Neural-network predictions for known or invented materials (not simulated directly)

* Ta₃SBr₆F (P3m1, no. 156): ML-r2SCAN+rVV10 shifted to the HSE06 gap static refractive index n(0) 2.53